Estimates for ideal, clean interfaces

film of Nb$_{3}$S$_{4}$(10-10) (P6$_{3}$/m) on PrMg(111) (Pm-3m)
functional: ML-predicted r2SCAN+rVV10
work per unit area to separate the interface into two free surfaces: 2 J m⁻²

Pa-3 RuS2(100) on Cmc21 Bi2GeO5(100)
functional: ML-predicted r2SCAN+rVV10
work per unit area to separate the interface into two free surfaces: 1.4 J m⁻²

film of ZrSi$_{2}$(021) (Cmcm) on ZrRu(110) (Pm-3m)
functional: ML-predicted r2SCAN+rVV10
work per unit area to separate the interface into two free surfaces: 3.6 J m⁻²

film of NbO(100) (Pm-3m) on PdP$_{2}$O$_{6}$(010) (Pmna)
functional: ML-predicted r2SCAN+rVV10
remark: this method failed a lab check: work of separation
work per unit area to separate the interface into two free surfaces: 1.9 J m⁻²

film of PbSe(111) (Fm-3m) on PbS(111) (Fm-3m)
functional: ML-predicted r2SCAN+rVV10
work per unit area to separate the interface into two free surfaces: 1.1 J m⁻²

Hf(0001)/LaOCl(001) stack
functional: ML-predicted r2SCAN+rVV10
remark: this method failed a lab check: a work of adhesion's change between two substrates
reversible work per unit area to separate the interface into two free surfaces: 0.8 J m⁻²

film of PdSi(101) (Pnma) on MgAg(100) (Pm-3m)
functional: ML-predicted r2SCAN+rVV10
work per unit area to separate the interface into two free surfaces: 2.3 J m⁻²

film of ZrTe(10-11) (P-6m2) on YB$_{12}$(110) (Fm-3m)
functional: ML-predicted r2SCAN+rVV10
work per unit area to separate the interface into two free surfaces: 3.3 J m⁻²

Cmc21 Bi2SiO5(100) on Fm-3m PrN(100)
functional: ML-predicted r2SCAN+rVV10
work per unit area to separate the interface into two free surfaces: 1.7 J m⁻²

film of Tb(10-10) (P6$_{3}$/mmc) on Ti$_{2}$GaN(0001) (P6$_{3}$/mmc)
functional: ML-predicted r2SCAN+rVV10
work per unit area to separate the interface into two free surfaces: 2.9 J m⁻²

film of Ti$_{2}$GaN(0001) (P6$_{3}$/mmc) on PdGa(100) (P2$_{1}$3)
functional: ML-predicted r2SCAN+rVV10
work per unit area to separate the interface into two free surfaces: 3.7 J m⁻²

Pm-3m HfRu(110) on P212121 BaGeO3(001)
functional: ML-predicted r2SCAN+rVV10
remark: this method failed a lab check: work of separation
work per unit area to separate the interface into two free surfaces: 1.6 J m⁻²

film of ZrGe$_{2}$(010) (Cmcm) on PtP$_{2}$(100) (Pa-3)
functional: ML-predicted r2SCAN+rVV10
remark: this method failed a lab check: work of separation
work per unit area to separate the interface into two free surfaces: 2.5 J m⁻²

Fm-3m NaCl(110) on P4/nmm LaSF(101)
functional: ML-predicted r2SCAN+rVV10
work per unit area to separate the interface into two free surfaces: 0.7 J m⁻²

film of Co$_{2}$FeGa(111) (Fm-3m) on RuSi(100) (P2$_{1}$3)
functional: ML-predicted r2SCAN+rVV10
remark: this method failed a lab check: work of separation
work per unit area to separate the interface into two free surfaces: 4.8 J m⁻²

film of MoO$_{2}$(001) (P4$_{2}$/mnm) on MgTe$_{2}$(100) (Pa-3)
functional: ML-predicted r2SCAN+rVV10
remark: this method failed a lab check: work of separation
work per unit area to separate the interface into two free surfaces: 0.8 J m⁻²

film of Co$_{2}$Si(100) (Pnma) on Nb$_{3}$Pt(100) (Pm-3n)
functional: ML-predicted r2SCAN+rVV10
work per unit area to separate the interface into two free surfaces: 5.4 J m⁻²

film of LaRhO$_{3}$(110) (Pnma) on MoSe$_{2}$(0001) (P6$_{3}$/mmc)
functional: ML-predicted r2SCAN+rVV10
work per unit area to separate the interface into two free surfaces: 0.7 J m⁻²

film of Rh(111) (Fm-3m) on Ca$_{5}$P$_{3}$O$_{12}$F(0001) (P6$_{3}$/m)
functional: ML-predicted r2SCAN+rVV10
remark: this method failed a lab check: work of separation
work per unit area to separate the interface into two free surfaces: 0.6 J m⁻²

film of ScNiBi(110) (F-43m) on GaO$_{2}$H(100) (Pnma)
functional: ML-predicted r2SCAN+rVV10
work per unit area to separate the interface into two free surfaces: 0.7 J m⁻²

film of Zr$_{3}$AlN(021) (Cmcm) on Na$_{2}$PtO$_{2}$(011) (Immm)
functional: ML-predicted r2SCAN+rVV10
remark: this method failed a lab check: work of separation
work per unit area to separate the interface into two free surfaces: 1 J m⁻²

film of Zn(0001) (P6$_{3}$/mmc) on TiAl$_{3}$(001) (I4/mmm)
functional: ML-predicted r2SCAN+rVV10
work per unit area to separate the interface into two free surfaces: 2.6 J m⁻²

Fd-3m LaRu2(110) on Cmcm YGe3(010)
functional: ML-predicted r2SCAN+rVV10
work per unit area to separate the interface into two free surfaces: 3.6 J m⁻²

film of Zr$_{5}$Te$_{4}$(100) (I4/m) on ScNiBi(110) (F-43m)
functional: ML-predicted r2SCAN+rVV10
remark: this method failed a lab check: work of separation
work per unit area to separate the interface into two free surfaces: 0.8 J m⁻²

P-6m2 MoP(10-10) on Fm-3m BaS(100)
functional: ML-predicted r2SCAN+rVV10
remark: this method failed a lab check: work of separation
work per unit area to separate the interface into two free surfaces: 0.7 J m⁻²

film of Sn(110) (I4$_{1}$/amd) on NbP(001) (I4$_{1}$md)
functional: ML-predicted r2SCAN+rVV10
work per unit area to separate the interface into two free surfaces: 3 J m⁻²

film of Nb$_{3}$Si$_{2}$(100) (P4/mbm) on HoRh(110) (Pm-3m)
functional: ML-predicted r2SCAN+rVV10
work per unit area to separate the interface into two free surfaces: 3.3 J m⁻²

film of YF$_{3}$(010) (Pnma) on YNiBi(110) (F-43m)
functional: ML-predicted r2SCAN+rVV10
work per unit area to separate the interface into two free surfaces: 0.7 J m⁻²

film of Os(0001) (P6$_{3}$/mmc) on Rb$_{2}$S(111) (Fm-3m)
functional: ML-predicted r2SCAN+rVV10
remark: this method failed a lab check: work of separation
work per unit area to separate the interface into two free surfaces: 0.5 J m⁻²

Pm-3m YZn(110) on P3121 GaPO4(10-10)
functional: ML-predicted r2SCAN+rVV10
remark: this method failed a lab check: work of separation
work per unit area to separate the interface into two free surfaces: 2 J m⁻²

film of NbO(100) (Pm-3m) on YB$_{6}$(111) (Pm-3m)
functional: ML-predicted r2SCAN+rVV10
work per unit area to separate the interface into two free surfaces: 2.9 J m⁻²

film of Nb$_{2}$Se$_{3}$(10-1) (P2$_{1}$/m) on Zr$_{5}$Te$_{6}$(11-20) (P-3m1)
functional: ML-predicted r2SCAN+rVV10
work per unit area to separate the interface into two free surfaces: 0.9 J m⁻²